Surrogate-model predictions for known or invented materials (not simulated directly)

We ran ML-DFT (r2SCAN) on a film of largely disordered Hf₃Cr on a-ZrO₂ (remark: a learned potential made the glass) and found that its work of separation W_sep without relaxation is 4.68 J m⁻².